Surrogate-model predictions

## cubic TbHg(111)/rhombohedral KLaTe2(0001) junction
surrogate r2SCAN+rVV10 results
remark: this method failed a lab check: work of separation
work of separation: 0.73 J/m²

## tetragonal Ir3Si(001)/orthorhombic CrB(010) junction
surrogate r2SCAN+rVV10 results
work of separation: 5.44 J/m²

## tetragonal AlGaAs2(100) [zincblende (110)]/tetragonal PbTiO3(100) junction
surrogate r2SCAN+rVV10 results
work of separation: 1.06 J/m²

## cubic Ir(111)/tetragonal YSi2(103) junction
surrogate r2SCAN+rVV10 results
work of separation: 3.89 J/m²

## tetragonal BaWO4(001)/cubic ScF3(100) junction
surrogate r2SCAN+rVV10 results
work of separation: 1.19 J/m²

## Fdd2 Ba3P4(110) on Pnma PbBi2S4(001)
surrogate r2SCAN+rVV10 results
work of separation: 0.89 J/m²

## cubic ScPt3(110)/spinel ZnAl2S4(110) junction
surrogate r2SCAN+rVV10 results
remark: this method failed a lab check: work of separation
work of separation: 1.77 J/m²

## fcc Ag(100)/tetragonal Ta3B2(100) junction
surrogate r2SCAN+rVV10 results
work of separation: 2.73 J/m²

## cubic YPt3(111)/tetragonal MoO2(101) junction
surrogate r2SCAN+rVV10 results
work of separation: 2.65 J/m²

## orthorhombic TiSi(210)/antiperovskite Na3OCl(100) junction
surrogate r2SCAN+rVV10 results
remark: this method failed a lab check: work of separation
work of separation: 1.3 J/m²

## TiSi2(010) [Fddd]/cubic HfN(100) junction
surrogate r2SCAN+rVV10 results
work of separation: 1.96 J/m²

## pyrite-type PdAs2(111)/B2 VTc(111) junction
surrogate r2SCAN+rVV10 results
work of separation: 4.19 J/m²

## WC-type ZrTe(10-10)/monoclinic TaAs2(20-1) junction
surrogate r2SCAN+rVV10 results
work of separation: 0.48 J/m²

## cubic TlBr(110)/orthorhombic BaPdS2(110) junction
surrogate r2SCAN+rVV10 results
work of separation: 0.49 J/m²

## cubic YH2(111)/tetragonal TiH2(101) junction
surrogate r2SCAN+rVV10 results
work of separation: 1.35 J/m²

## hexagonal LaCu2(0001)/tetragonal CdSnAs2(110) junction
surrogate r2SCAN+rVV10 results
remark: this method failed a lab check: work of separation
work of separation: 1.73 J/m²

## cubic RuAl(110)/tetragonal TaMoN(001) junction
surrogate r2SCAN+rVV10 results
work of separation: 2.69 J/m²

## hexagonal Zr5Si3(10-10)/MAX-phase Zr2InN(0001) junction
surrogate r2SCAN+rVV10 results
work of separation: 3.92 J/m²

## R-3m PdCoO2(0001) on P21/c Bi2O3(010)
surrogate r2SCAN+rVV10 results
remark: this method failed a lab check: work of separation
work of separation: 1.36 J/m²

## body-centered tetragonal In(110)/rhombohedral NdAlO3(01-12) junction
surrogate r2SCAN+rVV10 results
remark: this method failed a lab check: work of separation
work of separation: 0.92 J/m²

## P-6m2 ZrTe(10-10) on Pm-3n Nb3Au(100)
surrogate r2SCAN+rVV10 results
work of separation: 1.71 J/m²

## F-43m CdSe(110) on Fm-3m Rb2O(111)
surrogate r2SCAN+rVV10 results
work of separation: 0.34 J/m²

## P4/mmm Sr2Nb5O9(001) on Fm-3m KF(100)
surrogate r2SCAN+rVV10 results
remark: this method failed a lab check: work of separation
work of separation: 0.78 J/m²

## orthorhombic Ru5Si3(010)/cubic SrTiO3(100) junction
surrogate r2SCAN+rVV10 results
remark: this method failed a lab check: work of separation
work of separation: 1.78 J/m²

## Fm-3m Pt(100) on Cmcm ZrGe2(021)
surrogate r2SCAN+rVV10 results
work of separation: 3.96 J/m²

## Li3PO4(010) with an Ir(111) overlayer
surrogate r2SCAN+rVV10 results
remark: this method failed a lab check: a work of adhesion's change between two substrates
work of separation: 0.77 J/m²

## cubic Co2MnSi(111)/monoclinic Ta6S(001) junction
surrogate r2SCAN+rVV10 results
work of separation: 4.87 J/m²

## pyrochlore Bi2Ru2O7(111)/monoclinic Pt6Si5(001) junction
surrogate r2SCAN+rVV10 results
work of separation: 2.97 J/m²

## pyrite-type CuS2(100)/hexagonal Zr5Si3(10-10) junction
surrogate r2SCAN+rVV10 results
work of separation: 4.18 J/m²

## L12 NbIr3(111)/hexagonal TaB2(0001) junction
surrogate r2SCAN+rVV10 results
work of separation: 5.78 J/m²

## P63/mmc Nb2GaC(0001) on Pa-3 FeS2(100)
surrogate r2SCAN+rVV10 results
remark: this method failed a lab check: work of separation
work of separation: 3.08 J/m²

## orthorhombic Cr3C2(001)/hexagonal La(0001) junction
surrogate r2SCAN+rVV10 results
work of separation: 3.06 J/m²